Machine-learning estimates, not calculations

We ran ML-estimated r²SCAN+rVV10 on P6/mmm SrPd5(10-10) on Cmc21 WP2(010) and found that its work of separation is 2.94 J/m². When tetragonal Nb5Si3(110)/orthorhombic GeSe(100) is calculated with ML-estimated r²SCAN+rVV10 (remark: this method failed a lab check: work of separation), the work of separation is 2.57 J/m². When CrSi2-type NbGe2(10-10)/orthorhombic ScAlN2(010) [wurtzite (10-10)] is calculated with ML-estimated r²SCAN+rVV10 (remark: this method failed a lab check: work of separation), the work of separation is 2.63 J/m². We ran ML-estimated r²SCAN+rVV10 on CrSi2-type NbGe2(0001)/cubic Rb2O(111) (remark: this method failed a lab check: work of separation) and found that its work of separation is 0.53 J/m². We ran ML-estimated r²SCAN+rVV10 on hexagonal Ti(10-10)/tetragonal V3B2(110) and found that its work of separation is 6.03 J/m². When hexagonal YGa2(0001)/rhombohedral BiI3(01-12) is calculated with ML-estimated r²SCAN+rVV10 (remark: this method failed a lab check: work of separation), the work of separation is 2.51 J/m². When orthorhombic PdP2O6(010)/cubic SrS(100) is calculated with ML-estimated r²SCAN+rVV10, the work of separation is 0.73 J/m². When P63/mmc Lu(10-11) on P4/nmm LaOF(101) is calculated with ML-estimated r²SCAN+rVV10 (remark: this method failed a lab check: work of separation), the work of separation is 1.4 J/m². When hexagonal Be(0001)/B2 TmTl(111) is calculated with ML-estimated r²SCAN+rVV10, the work of separation is 2.2 J/m². We ran ML-estimated r²SCAN+rVV10 on α-W(110)/orthorhombic FeB(001) and found that its work of separation is 5.09 J/m². When face-centered cubic Rh(111)/B2 TbZn(100) is calculated with ML-estimated r²SCAN+rVV10, the work of separation is 4.57 J/m². We ran ML-estimated r²SCAN+rVV10 on tetragonal TaRu(111)/orthorhombic ZrSi(111) and found that its work of separation is 3.68 J/m².